Learned estimates of DFT results for known or invented materials (not calculations)

We ran ML-r²SCAN+rVV10 on monoclinic PtSb₂S₄ (P2₁/c, monoclinic) and found that its total (electronic + ionic) dielectric constant is 25.
We ran ML-r²SCAN on the (111̄) rhombohedral Na₃Y₄AgSe₂S₆ surface (R3̄m, rhombohedral) and found that its surface energy per unit area is 0.5 J/m^2.